Surrogate-model predictions

Formula; Theory; Remark; Work of separation [J/m²]
MgB4 (101) on a K3AuO (110) substrate; surrogate r²SCAN+rVV10; -; 1.05
I4/mcm Mo2B(001) on Fm-3m Ir2P(100); surrogate r²SCAN+rVV10; -; 6.69
HfTe2 (0001) on a hexagonal MoTe2 (0001) substrate; surrogate r²SCAN+rVV10; this method failed a lab check: work of separation; 0.28
Ti3AlN (110) on a Sr2Ta2O7 (010) substrate; surrogate r²SCAN+rVV10; this method failed a lab check: work of separation; 2.85
Ir (111) on a BaWO4 (101) substrate; surrogate r²SCAN+rVV10; this method failed a lab check: work of separation; 0.65
SmRh (100) on a CoAl (111) substrate; surrogate r²SCAN+rVV10; -; 4.69
R-3m RbHoO2(10-14) on P-3m1 SnSe2(0001); surrogate r²SCAN+rVV10; -; 0.45
WN (10-10) on a fcc Co (110) substrate; surrogate r²SCAN+rVV10; -; 3.11
TiW (111) [bcc (111)] on a LaSn3 (111) substrate; surrogate r²SCAN+rVV10; -; 2.59
Fm-3m Pd(111) on C2/m NbTe2(10-1); surrogate r²SCAN+rVV10; -; 1.61
TaN (10-11) [P-6m2] on a monoclinic MoO2 (100) substrate; surrogate r²SCAN+rVV10; -; 3.36
LaSb (100) on a NbO (100) substrate; surrogate r²SCAN+rVV10; -; 1.71
Pmn21 Cu3PSe4(110) on P63/mmc K3Bi(0001); surrogate r²SCAN+rVV10; -; 0.84
HgF2 (100) on a LiNbO3 (11-20) substrate; surrogate r²SCAN+rVV10; -; 1.86
Ama2 Sr2GeSe4(010) on P42/mnm MgF2(100); surrogate r²SCAN+rVV10; -; 0.45
NbSb2 (10-1) on a K (100) substrate; surrogate r²SCAN+rVV10; -; 1.23